Formula & Symmetry & Functional & E(lowest non-FM order) − E(FM) [meV per magnetic atom] \\
\hline
La3Fe10Ge7Ir3 & No. 1 & ML-DFT-r2SCAN & -1 \\
Ta24FeGe15 & Pm & ML-DFT-r2SCAN & -6 \\